Al5Zn8Pd32Au35 (C2/m); ML-r2SCAN meta-GGA; αs (opaque sample): 33.3 %
Ba5Pt5S14 (C2/m); ML-r2SCAN+U; negative ratio of transverse to axial strain: 0.322
hexagonal CaCo3Ga2 (P6/mmm); ML-r2SCAN meta-GGA; reflectivity (550 nm): 53.4 %
Y4In3Ag21F48 (R-3); ML-r2SCAN meta-GGA; ΔHf (incl. SOC): -2.13 eV/atom